A fitted model's guesses for possibly hypothetical materials.

When the tetragonal Nb$_{3}$Si$_{2}$(110)/orthorhombic Sc$_{2}$S$_{3}$(001) interface is calculated with ML-r2SCAN+rVV10, the dipole potential step across the interface is 0.26 eV. We ran ML-r²SCAN on orthorhombic Gd$_{2}$Mg$_{2}$O$_{5}$ (#39) and found that its E$_{coh}$ is 6.15 eV per atom. We ran ML-r²SCAN on monoclinic Ga$_{4}$Nd$_{3}$O$_{12}$Y (#6) (temperature: 300 K) and found that its median mean free path of heat-carrying phonons is 65 nm. We ran ML-r2SCAN+rVV10 on monoclinic AlLaO$_{48}$Rh$_{7}$Th$_{7}$ (#6) (temperature: 300 K) and found that its percent of lattice heat conduction due to interband phonon tunneling is 22.7. We ran ML-r²SCAN on rhombohedral Li$_{2}$S$_{4}$SnSr (#161) and found that its v$_{m}$ is 2.82 km/s. When Hf₂FeCoSi₂Ni₂Ge₂ (C2/m) is calculated with ML-r²SCAN, the interband part of Im ε(ω) at a photon energy of 1.25 eV is 28.2. We ran ML-r²SCAN on rhombohedral Fe$_{6}$Rh$_{3}$Ru$_{3}$S$_{16}$Te$_{8}$ (#148) and found that its reflectivity at 633 nm is 45.6 %. We ran ML-r2SCAN+rVV10 shifted to the HSE06 gap on triclinic C$_{12}$H$_{19}$AgP$_{5}$O$_{2}$S (#2) and found that its predicted offset of the absorption onset above the band gap is 0.109 eV. We ran ML-r2SCAN+rVV10 on triclinic CsKNpSe$_{4}$Y (#1) and found that its E$_{coh}$ is 4.59 eV per atom. We ran ML-r²SCAN on tetragonal NiZnZr$_{4}$ (#97) and found that its magnetisation μ$_{0M}$ is 0.041 T. When monoclinic HfHg$_{4}$Ru$_{5}$Th$_{2}$V$_{4}$ (#13) is calculated with ML-r²SCAN, the speed of sound (transverse waves) is 1.77 km/s. We ran ML-r2SCAN+rVV10 with HSE06 band edges on the tetragonal Ni$_{3}$P(101)/rutile CoF$_{2}$(100) interface (remark: this method failed a lab check) and found that its hole Schottky barrier is 2.36 eV.